These calculated values have been blurred a little, so none is exact

Formula  Symmetry  System  Theory  Remark  Result
zinc-blende SiGe  F-43m  B on Ge's site next to interstitial F, an ordered alloy  approximate HSE06  B_Ge–F_i(0) can rearrange into a lower defect; B_Ge–F_i can rearrange into a lower defect; F_i(+1) can rearrange into a lower defect; F_i can rearrange into a lower defect  pairing energy (B_Ge^-1 + F_i^+1 → (B_Ge-F_i)^0, positive means attraction) 0.31 eV
3C-SiC  F-43m, No. 216  O_C–C_Si pair  approximate HSE06  -  pairing energy (C_Si^0 + O_C^+2 → (C_Si-O_C)^+2, positive means attraction) 1.75 eV
ZB GaAs  -  Si_As–In_Ga pair  approximate HSE06  In_Ga–Si_As(0) may not be converged  pairing energy (Fermi level at the valence band maximum, positive means attraction) 0.06 eV
monoclinic Ga2O3  -  Zn_Ga–Ti_Ga pair  approximate HSE06  -  pairing energy (Ti_Ga^+1 + Zn_Ga^+1 → (Ti_Ga-Zn_Ga)^+2, positive means attraction) -0.09 eV
alpha-Al2O3  -  Si_Al–C_Al pair  approximate HSE06  -  pairing energy (C_Al^+2 + Si_Al^+1 → (C_Al-Si_Al)^+3, positive means attraction) -0.34 eV
baddeleyite-type HfO2  -  V_O–Sc_Hf pair  approximate HSE06  -  pairing energy (Sc_Hf^-1 + V_O^+2 → (Sc_Hf-V_O)^+1, positive means attraction) 0.83 eV
diamond-cubic Ge  Fd-3m, No. 227  S_Ge–N_Ge pair  approximate HSE06  -  pairing energy (N_Ge^0 + S_Ge^+1 → (N_Ge-S_Ge)^+1, positive means attraction) 2 eV
rutile GeO2  P42/mnm  Ga on Ge's site next to N on O's site  approximate HSE06  -  pairing energy (neutral pair from neutral constituents, positive means attraction) 0.64 eV
cubic MgO  Fm-3m, No. 225  Ti_Mg–B_Mg pair  approximate HSE06  B_Mg–Ti_Mg can rearrange into a lower defect  pairing energy (B_Mg^+1 + Ti_Mg^+1 → (B_Mg-Ti_Mg)^+2, positive means attraction) -0.37 eV
diamond cubic Si  Fd-3m  In on Si's site next to interstitial C  approximate HSE06  -  pairing energy (Fermi level at the valence band maximum, positive means attraction) 1.22 eV
zinc-blende GaSb  F-43m  Si on Sb's site next to Te on Sb's site  approximate HSE06  -  pairing energy (Si_Sb^-1 + Te_Sb^+1 → (Si_Sb-Te_Sb)^0, positive means attraction) 0.13 eV
h-BN  P63/mmc, No. 194  H_i–Mg_B pair  approximate HSE06  -  pairing energy (neutral pair from neutral constituents, positive means attraction) 5.14 eV
CuAu-I ordered InGaAs2  -  V_Ga–Sn_In pair, ordered alloy  approximate HSE06  Sn_In–v_Ga can rearrange into a lower defect; v_Ga can rearrange into a lower defect  pairing energy (Fermi level at the conduction band minimum, positive means attraction) 1.03 eV
β-Si3N4  P63/m, No. 176  Si_N–Hf_Si pair  approximate HSE06  Hf_Si–Si_N(+4) may not be converged  pairing energy (Hf_Si^0 + Si_N^+2 + 2 h⁺ → (Hf_Si-Si_N)^+4, positive means attraction) 3.38 eV
wurtzite ZnO  -  Zn_i–N_O pair  approximate HSE06  -  pairing energy (N_O^-1 + Zn_i^+2 → (N_O-Zn_i)^+1, positive means attraction) 1.9 eV
wurtzite GaN  -  F_i–Mg_Ga pair  approximate HSE06  Mg_Ga–F_i can rearrange into a lower defect; F_i can rearrange into a lower defect  pairing energy (neutral pair from neutral constituents, positive means attraction) 1.89 eV
α-quartz SiO2  -  F_i–N_O pair  approximate HSE06  N_O–F_i can rearrange into a lower defect; F_i can rearrange into a lower defect  pairing energy (N_O^0 + F_i^0 → (N_O-F_i)^0, positive means attraction) 2.71 eV
cubic diamond (C)  -  Si_C–As_C pair  approximate HSE06  -  pairing energy (As_C^0 + Si_C^0 + e⁻ → (As_C-Si_C)^-1, positive means attraction) -0.84 eV
bixbyite In2O3  -  Zr_In–Zr_In pair  approximate HSE06  -  pairing energy (neutral pair from neutral constituents, positive means attraction) -0.11 eV
zinc-blende AlAs  -  V_Al–O_As pair  approximate HSE06  v_Al can rearrange into a lower defect  pairing energy (O_As^+1 + V_Al^-1 → (O_As-V_Al)^0, positive means attraction) 1.97 eV
Si2N2O  Cmc21  Al on Si's site next to N on O's site  approximate HSE06  -  pairing energy (Al_Si^-1 + N_O^0 → (Al_Si-N_O)^-1, positive means attraction) 0.18 eV
2H-AlN  -  Ti_Al–Ge_Al pair  approximate HSE06  -  pairing energy (Ge_Al^+1 + Ti_Al^+1 → (Ge_Al-Ti_Al)^+2, positive means attraction) -0.92 eV
anatase TiO2  -  N_O–Al_Ti pair  approximate HSE06  -  pairing energy (Al_Ti^-1 + N_O^+5 → (Al_Ti-N_O)^+4, positive means attraction) 1.19 eV
monoclinic ZrO2  P21/c  Ga on Zr's site next to a vacancy of O  approximate HSE06  -  pairing energy (Ga_Zr^-1 + V_O^+2 → (Ga_Zr-V_O)^+1, positive means attraction) 1.22 eV
monoclinic InGaZnO4  P2/m, No. 10  W_In–Ga_Zn pair, ordered alloy  approximate HSE06  -  pairing energy (neutral pair from neutral constituents, positive means attraction) 0.3 eV
monoclinic HfZrO4  Pc, No. 7  Y_Hf–Sr_Hf pair, ordered alloy  approximate HSE06  the host may rearrange around Sr_Hf(+1)  pairing energy (Sr_Hf^+1 + Y_Hf^-1 → (Sr_Hf-Y_Hf)^0, positive means attraction) 0.09 eV
zinc-blende GaP  F-43m  S on P's site next to a vacancy of P  approximate HSE06  S_P–v_P can rearrange into a lower defect; v_P can rearrange into a lower defect  pairing energy (S_P^+1 + V_P^+1 → (S_P-V_P)^+2, positive means attraction) 0.05 eV